The numbers that follow are not calculations or measurements: all are machine-learned estimates of what the specified method would give. Some random noise has been added.

We report the ML-r2SCAN dopant segregation energy (best interface site relative to the semiconductor interior, negative if the interface is preferred) for Cu at an interstitial site located at the Si(111)/Cd (hcp) boundary (remark: an idealized interface) as about -1.32 eV.
The table lists the ML-HSE06 pair stabilization energy (energy saved by combining two neutral defects into a neutral complex) for one Zn atom in an interstitial position as a nearest neighbour of an interstitial Cl atom in rutile SnO2 as about 1.44 eV.
The ML-HSE06 prediction for the binding energy (cost of moving the two defects far apart, all species neutral) of the nearest-neighbour configuration of Li occupying one Ge site and the vanadium-on-Si substitution in SiGe (F-43m) is 2.9 eV.
Q: What is the ML-HSE06 neutral-pair binding energy (positive when the pair is more stable than its separate neutral parts) for one Sn atom in place of a host Ge atom and Zn substituting for Si in adjacent positions in the SiGe, ordered as zinc blende (the real alloy is random) lattice? A: about 0.4 eV.
For the neutral-pair binding energy for the 1NN complex of the Sb-on-O substitution with Te substituting for O in ZrSiO4, the ML-HSE06 value is 2.1 eV.
The entry for a complex of interstitial Na and an interstitial Co atom at nearest-neighbour separation in Ge records the ML-HSE06 binding energy (separated minus paired, all defects neutral) as 1.2 eV.
The ML-HSE06 functional places the complex binding energy (sum of the two neutral formation energies minus that of the neutral pair) for fluorite CeO2 containing substitutional Ga on the Ce site and the Fe interstitial as nearest neighbours at 2.7 eV.
The entry for an interface holding 8.6 atoms/nm² of F between Pt(001) and TiO2(100) (rutile structure) (remark: this method failed a lab check: a work of adhesion's change between two substrates) records the ML-r2SCAN+rVV10 relaxed work of separation as 1.55 J/m².
We report the ML-r2SCAN segregation energy for an interstitial Ni atom at the V3B2 (relaxed from COD 1510850)/Si(111) interface (remark: an idealized interface) as -2.1 eV.
We report the ML-HSE06 association energy (energy released on pairing, with all species neutral) for interstitial Li and the C_B substitutional defect on neighbouring sites in BAs (F-43m) as 0.99 eV.
The neutral-state binding energy obtained with ML-HSE06 for a single Cu atom replacing Si in the first coordination shell of one Cd atom in place of a host Si atom in silicon is 1.1 eV.
Modelling the Ni_i defect in the first coordination shell of an extra Sc atom between lattice sites in silicon with ML-HSE06, one finds that the pair binding strength (energy by which the neutral pair lies below its separate neutral constituents) is 0.8 eV.
For a single F interstitial added to the B2V cluster in germanium, the ML-HSE06 interstitial binding energy (relative to the existing neutral cluster and a distant neutral interstitial, positive if bound) is 3.37 eV.
For one Pt atom adsorbed on the sheet and a single H atom replacing Se in adjacent positions in the monolayer WSe2 lattice, the ML-HSE06 pair stabilization energy (energy saved by combining two neutral defects into a neutral complex) is about 2.71 eV.
Result for Mg on the Si sublattice at the interface that Si(001) forms with ErAs (remark: an idealized interface), ML-r2SCAN level, dopant segregation energy (best interface site relative to the semiconductor interior, negative if the interface is preferred): about -3.2 eV.
